# Approximate values from a learned model for possibly hypothetical materials (not simulated directly)

- Ca$_{3}$Si$_{5}$ (Cmcm, No. 63): ML-r²SCAN volume per atom 21.5 A^3/atom
- Ga$_{6}$Ge$_{4}$O$_{17}$ (P2/c, No. 13): ML-r²SCAN Poisson's ratio 0.305
- P$_{12}$Zn$_{3}$Si (P4/mmm, No. 123): ML-r²SCAN imaginary part of the interband dielectric function at 0.75 eV 2.60
- Mn$_{2}$(AsO$_{4}$)Cl (P2$_{1}$/m, No. 11): ML-r2SCAN+U and HSE06 maximum polar LO phonon wavenumber 938 cm^-1
- Na$_{3}$Nb$_{3}$Al$_{7}$BN$_{14}$ (P1, No. 1): ML-r2SCAN+rVV10 volume per atom 11.9 A^3/atom
- dysprosium vanadate (I4$_{1}$md, No. 109): ML-r2SCAN and HSE06 elastic stiffness C66 12.9 GPa
- ZnSSe (Se content 25%)/GaSb interface, coherently strained to (001)-oriented GaAs: ML-HSE06 with spin–orbit coupling estimated band gap E$_{g}$ of GaSb 0.558 eV
- Ni$_{3}$ZnAl$_{6}$ (P$\bar{3}$m1, No. 164): ML-r²SCAN dielectric loss factor ε″ at 633 nm wavelength 19.5
- CaCu$_{2}$Pd (R3m, No. 160): ML-r²SCAN density of electronic states at ε$_{F}$ 0.367 per eV per atom
- Sr$_{4}$ZrPdAu (Cm, No. 8): ML-r²SCAN volume per atom 36.0 A^3/atom
- RbAu$_{3}$In$_{4}$ (P4/mmm, No. 123): ML-r²SCAN reflectance at 633 nm 71.1 %
- BaAuTe (Pmma, No. 51), at 300 K: ML-r2SCAN+rVV10 ρc_v 1.25 MJ/(m³ K)
- Al2GaH11 (P-1): ML-r2SCAN+rVV10 Poisson's ratio 0.234
- Mn$_{3}$Ga$_{8}$Si$_{2}$B$_{4}$ (Pmmm, No. 47): ML-r²SCAN elastic stiffness C11 226 GPa
- KMn$_{2}$HTe$_{2}$ (Pmmn, No. 59), at 300 K: ML-r²SCAN frequency at which the normalised accumulated lattice thermal conductivity reaches 90% 85 cm^-1
- FrTlGeBr$_{4}$ (P2$_{1}$/m, No. 11): ML-r²SCAN r2SCAN-calculated gap in the absence of spin-orbit effects 2.90 eV
- B$_{18}$Mo$_{3}$Ir$_{4}$W$_{3}$ (Pmmn, No. 59): ML-r²SCAN Debye characteristic temperature 675 K
- BaAs$_{2}$O$_{4}$ (C2/m, No. 12): ML-r2SCAN and r2SCAN+rVV10 birefringence 0.181
- KHgTe (Immm, No. 71): ML-r2SCAN+rVV10 shifted to the HSE06 gap refractive index for 589 nm light polarised parallel to the c-axis 2.95
- NiRhTi$_{2}$ (P4/mmm, No. 123): ML-r²SCAN reflectance at 550 nm 42.3 %
- La$_{3}$Tb$_{3}$Ga$_{2}$Pt$_{2}$ (C2/m, No. 12): ML-r²SCAN L* value 78.7
- Al$_{6}$FeIr$_{6}$N$_{2}$ (Pmm2, No. 25): ML-r²SCAN vibrational free energy at 50 K 50.3 meV per atom
- Ag9P44Au3 (R3), V on Ag's site, in the growth that favours it most: ML-r2SCAN+rVV10 with HSE06 band edges (remark: further charges may be stable) formation energy (charge -1, Fermi level at VBM) 3.66 eV
- Ag$_{9}$Sc$_{2}$Pd (P4/mmm, No. 123): ML-r²SCAN atomization energy per atom with SOC 3.36 eV atom⁻¹